Output of a DFT surrogate for known or invented materials (not first-principles results)

1. BiCo3S4 (space group I-42m), at 300 K: ML-r2SCAN percentage of lattice thermal conductivity from wave-like tunnelling 4
2. Na3YAs2 (space group #72), temp. 300 K: ML-r2SCAN percentage of lattice thermal conductivity from wave-like tunnelling 17
3. Ag2HgSnTe4 (space group I-42m), at 300 K: ML-r²SCAN+rVV10 percentage of lattice thermal conductivity from wave-like tunnelling 16
4. SrCa2P2O8 (space group #148), temp. 300 K: ML-r2SCAN percentage of lattice thermal conductivity from wave-like tunnelling 33
5. MnSe6O13 (space group #148), temp. 300 K: ML-r²SCAN+U percentage of lattice thermal conductivity from wave-like tunnelling 33
6. K3NdSb2O6 (space group P-3m1), at 300 K: ML-r2SCAN percentage of lattice thermal conductivity from wave-like tunnelling 17
7. Fe2MgGeTe4 (space group #82), temp. 300 K: ML-r²SCAN+rVV10 percentage of lattice thermal conductivity from wave-like tunnelling 2
8. rubidium fluoroberyllate (Rb2BeF4) (space group #62), temp. 300 K: ML-r2SCAN percentage of lattice thermal conductivity from wave-like tunnelling 32